Machine-learning estimates, not calculations

crystal, theory, work per unit area to separate the interface into two free surfaces [J/m²]
Pnnm RuSb2(010) on Fm-3m RbF(100), estimated r2SCAN+rVV10, 0.23